Approximate values: calculated results with some random noise added.

The approximate HSE06 with spin–orbit coupling prediction for the valence-band edge of Al0.25Ga0.75Sb above that of Al0.375Ga0.625Sb of the AlGaSb (25% Al)/AlGaSb (37.5% Al) heterojunction grown on GaSb(001) is about 0.1 eV.
The segregation energy from bulk Si for thallium substituted for germanium or silicon at the interface of Ge grown on Si(001) (0.84×10¹⁴ atoms/cm²), according to approximate r²SCAN, is about -0.34 eV.
For the average segregation energy per defect for a Σ19(116) grain boundary in Cu with C in hole 1 and S in hole 2 and C for its roomy atom and S for its tight atom, the approximate r²SCAN value is -0.7 eV.
The approximate r²SCAN prediction for the metastable (-1/-2) defect level above the top of the valence band of the complex formed by N at an interstitial site and H at an interstitial site in baddeleyite-type HfO2 (remark: H_i–N_i(-2) can rearrange into a lower defect; the host may rearrange around H_i–N_i(-2); H_i–N_i can rearrange into a lower defect) is 2.2 eV.
When substitutional S on the P site at the In0.5Al0.5P/In0.5Ga0.5P(001) interface (1.55×10¹⁴ atoms/cm²) is treated with approximate HSE, the energy of segregation to the interface from within In0.5Ga0.5P is about -0.04 eV.
When a Si self-interstitial in c-Si is treated with approximate HSE, the (0/-1) defect level above the top of the valence band is 1.62 eV.
For V_In-mediated Mg_In diffusion in zinc-blende InP (F-43m, cubic, q=-4) (remark: The guest and the vacancy have formal charges of one sign, so they may repel, and be kept together only by the definition; In r2SCAN a form with the empty site further from the guest, or the host further rearranged, lies up to 0.2 eV below the lowest compact form), the highest saddle-point energy for solute jumps expected from approximate HSE is about 1.07 eV.
Result for the complex formed by a W dopant on a Hf site and a Sn dopant on a Hf site in m-HfO2, approximate r²SCAN level, pairing energy for (Sn_Hf–W_Hf)^• from Sn_Hf^× + W_Hf^• (positive means attraction): about -0.3 eV.
The approximate HSE data give the pairing energy for Fermi level at the host's own trapped hole's level (positive means attraction) for the complex formed by a N dopant on an O site and a C dopant on an O site in m-ZrO2 (remark: C_O–N_O(+7) may not be converged; C_O(+6) may not be converged; a level of C_O–N_O may be missing) as about -4.5 eV.
The approximate r²SCAN data give the unrelaxed work of separation for crystalline NbN on amorphous HfO2 with 4.5 O/nm² between them (remark: a learned potential made the glass) as about 3.49 J m⁻².
When sample 3 of an amorphous Ti0.33Si0.67 contact to Si with C inserted in a void within the film (site 2, without neighbours) is treated with approximate r2SCAN (VASP, relaxed), the electron SBH shift is about 0.02 eV.
